All results below come from a machine-learned surrogate that estimates what the named method would give; none is a calculation or measurement. Some random noise has been added.

Within ML-estimated HSE06, the pair dissociation energy (energy needed to split the neutral pair into isolated neutral defects) for Hf on the Ge sublattice as a nearest neighbour of W on the Ge sublattice in Ge (Fd-3m) comes to about 1.37 eV.
In ML-estimated HSE06, the neutral complex binding energy associated with the Zr_Ge substitutional defect immediately neighbouring the Li-on-Si substitution in SiGe (F-43m) is 2.67 eV.
Going by ML-estimated HSE06, the total cluster binding energy for the ZnS3V complex in Si (Fd-3m) (remark: all defects neutral) should be about 10.2 eV.
If ML-estimated HSE06 is used for a single Te2V defect in germanium with interstitial Al attached, the resulting attachment energy (one extra neutral interstitial joining a neutral cluster, positive if bound) is 3.13 eV.
The ML-estimated HSE06 number for the binding energy (energy released when two neutral defects form a neutral pair) of one Fe atom in an interstitial position next to a single Ru atom replacing Ge in germanium is 1.5 eV.
With exchange and correlation described by ML-estimated HSE06, the interstitial-to-cluster binding energy for Cr at an interstitial site attached to a vacancy whose nearest neighbours include one Mg in Si (remark: all defects neutral) is 2.4 eV.
With exchange and correlation described by ML-estimated HSE06, the pair stabilization energy (energy saved by combining two neutral defects into a neutral complex) for the 1NN complex of the Na interstitial with a substitutional O atom in Si is 1.6 eV.
This section concerns the complex formed when a single Ru interstitial joins the dopant-decorated vacancy Bi3V in Si (remark: all defects neutral), whose incremental interstitial binding energy in ML-estimated HSE06 is about 1.43 eV.
ML-estimated HSE06 | Hf on a host lattice site paired with the Hf-on-Si substitution at nearest-neighbour distance in silicon | binding energy (energy released when two neutral defects form a neutral pair) | 1.72 eV
The ML-estimated HSE06 result for the total complex binding energy (summed formation energies of the neutral constituents minus that of the neutral cluster) of a vacant site bordered by one C and two Sn in substitutional positions in Si (Fd-3m) is 2.29 eV.
This section concerns interstitial N and the Cr interstitial on neighbouring sites in SiGe (F-43m), whose complex binding energy (sum of the two neutral formation energies minus that of the neutral pair) in ML-estimated HSE06 is 1.6 eV.
The pair binding energy for a complex of the V_Ge defect and Sn on the Ge sublattice at nearest-neighbour separation in SiGe, ordered as zinc blende (the real alloy is random) (remark: all defects neutral), according to ML-estimated HSE06, is 1.3 eV.
